Approximate values from a learned model for materials that may not exist (not simulated directly):

Zn7Ga4 [P-6m2], (11-20) surface
functional: ML-r2SCAN
surface energy σ: 0.56 J/m2

(0 1 0)-oriented Ho₂TeSe₂ surface [#70]
functional: ML-r2SCAN+rVV10
surface energy σ: 0.58 J/m2

(1 0 1)-oriented PbTi₃O₅ surface [#4]
functional: ML-r2SCAN
surface energy σ: 0.81 J/m2

(1 3 1)-oriented Sr₂Ca₂LaFe₅O₁₃ surface [#65]
functional: ML-r2SCAN+U
surface energy σ: 1.23 J/m2

(0001)-oriented K₃Bi₂I₆Br₃ surface [#164]
functional: ML-r2SCAN+rVV10
surface energy σ: 0.09 J/m2

(112̄0)-oriented Ho₆FeAs₂ surface [#189]
functional: ML-r2SCAN
surface energy σ: 1.04 J/m2

(1 1 2)-oriented CsKMg₂H₂F₄ surface [#47]
functional: ML-r2SCAN+rVV10
surface energy σ: 0.60 J/m2

(0001)-oriented Sr₆BAu₃F₁₂ surface [#160]
functional: ML-r2SCAN
surface energy σ: 0.35 J/m2

(1 3 1)-oriented Rh₆Au₃Si surface [#12]
functional: ML-r2SCAN
surface energy σ: 1.59 J/m2

(3 1 1̄)-oriented Ta₃WSe₈ surface [#8]
functional: ML-r2SCAN+rVV10
surface energy σ: 0.67 J/m2

(0 0 1)-oriented CaIn₂AsN surface [#63]
functional: ML-r2SCAN
surface energy σ: 0.75 J/m2

(0 0 1)-oriented ScCa₅ surface [#65]
functional: ML-r2SCAN
surface energy σ: 0.55 J/m2